# Machine-learning estimates for possibly hypothetical materials (not first-principles results)

[ML-r2SCAN+U] ZnTiO5P (C2/c): vibrational free energy (298 K) = 58 meV/atom